Q: What does ML-DFT-r2SCAN give for BaRhP2 [Cmcm]?
A: The lowest plasmon energy ħω_pl is 14 eV.

Task: estimate the ML-DFT-r2SCAN result for Sc16Zn9CuGe3Au3 [I-4m2].
Answer: lowest plasmon energy ħω_pl 14 eV